| Formula | Functional | Remark | W_sep [J m⁻²] |
|---|---|---|---|
| spinel Mg2GeO4 (111)/cubic Si (111) | ML-r²SCAN+rVV10 | this method failed a lab check | 2.85 |